# Predictions of a model fitted to DFT for materials that may not exist

Calculations on NaRuCl6 (space group Pa-3) with ML-r2SCAN+rVV10 yield an energy separation to the next conduction band of the same spin of 0.01 eV.
With ML-r2SCAN+rVV10, we obtain for orthorhombic Ag3TaSe2O2 (space group Cmm2) (at a temperature of 300 K) a lattice thermal conductivity of 0.69 W/m·K.